Approximate values from a learned model for known or invented materials (not simulated directly)

With ML-r²SCAN, we obtain for SiAlTiOx glass (Si:Al:Ti = 74:18:8) (remark: a learned potential made the glass) a formation energy of -3.0 eV/atom. Calculations on SiSrYOx glass (Si:Sr:Y = 48:33:19) with ML-r²SCAN (remark: a learned potential made the glass) yield a formation energy of -3.3 eV/atom. Calculations on amorphous Si59Al30Y11 oxide with ML-r²SCAN (remark: a learned potential made the glass) yield a formation energy of -3.1 eV/atom. With ML-r²SCAN, we obtain for Si-Sc-Ta-O-N glass (cation ratio Si:Sc:Ta = 87:9:4, N/(N+O) = 0.21) (remark: a learned potential made the glass) a formation energy of -2.5 eV/atom. With ML-r²SCAN, we obtain for Ge-Mg-O-N glass (cation ratio Ge:Mg = 93:7, N/(N+O) = 0.16) (remark: a learned potential made the glass) a formation energy of -1.9 eV/atom. Calculations on Si–Te–Se glass (18 at.% Si, 32 at.% Te and 50 at.% Se) with ML-r2SCAN+D3 (remark: a learned potential made the glass) yield a formation energy of -0.1 eV/atom. Calculations on amorphous Si74Sc13Mg13 oxide with ML-r²SCAN (remark: a learned potential made the glass) yield a formation energy of -3.0 eV/atom. Calculations on TaSiMgOx glass (Ta:Si:Mg = 58:33:9) with ML-r²SCAN (remark: a learned potential made the glass) yield a formation energy of -2.9 eV/atom.